Calculated results with some random noise added

Hf1 O2 in Pca2₁, complex of F replacing O and Si replacing Hf
functional: approximate HSE
transition level ε(-/+) measured from the VBM: 5.3 eV